The following values are all machine-learning estimates of the named functional's results, rather than calculations or measurements. Some random noise has been added.

Method: surrogate r2SCAN; property: interface segregation energy (referenced to the dopant inside the semiconductor, negative if the best interface site attracts it); structure: one Sc atom in an interstitial position at the boundary between Si(001) and a film of HfGe (FeB type) (remark: an idealized interface); value: -3.44 eV.
Surrogate r2SCAN predicts the interface segregation energy (referenced to the dopant inside the semiconductor, negative if the best interface site attracts it) for the F_i defect at the buried interface of Cr3Ga-covered Si(001) (remark: an idealized interface) to be about -1.88 eV.
Within surrogate r2SCAN, the interfacial segregation energy (energy at the preferred interface site, taking the semiconductor interior as zero) for the Ni/Si(001) heterointerface hosting a single Na interstitial (remark: an idealized interface) comes to -2.6 eV.
What does surrogate r2SCAN give for the dopant segregation energy (best interface site relative to the semiconductor interior, negative if the interface is preferred) of the N interstitial at the interface of Si(001) with an overlayer of PtIn2 (remark: an idealized interface)? about -2.4 eV.
Estimated segregation energy per dopant atom for substitutional P on the Ge site placed at the Er3Si5-on-Ge(110) interface (remark: an idealized interface) (surrogate r2SCAN): -1.68 eV.
Question: For one H atom in an interstitial position at an interface site in the Er (hcp)/Si(110) stack (remark: an idealized interface), what is the best-site segregation energy in surrogate r2SCAN? Answer: -2.7 eV.
